Mn2Ti3N5 (space group P4/mmm) | ML-r²SCAN | Fermi-level density of states: 0.320 per eV per atom
La4In4IrPd6Rh (space group P4/mmm) | ML-r²SCAN | Fermi-level density of states: 0.546 per eV per atom
PuC (space group Fm-3m) | ML-r²SCAN | Fermi-level density of states: 0.93 per eV per atom
Zr3Co7B2 (space group R-3m) | ML-r²SCAN | Fermi-level density of states: 0.561 per eV per atom
ScZn2Al2 (space group I4/mmm) | ML-r²SCAN | Fermi-level density of states: 0.245 per eV per atom
Sb3Ir8Pd15Rh10Pb3 (space group P4/mmm) | ML-r²SCAN | Fermi-level density of states: 0.98 per eV per atom
Zn3Pt2 (space group R-3) | ML-r²SCAN | Fermi-level density of states: 0.274 per eV per atom
Pr12Zr5N15 (space group P-62m) | ML-r²SCAN | Fermi-level density of states: 0.293 per eV per atom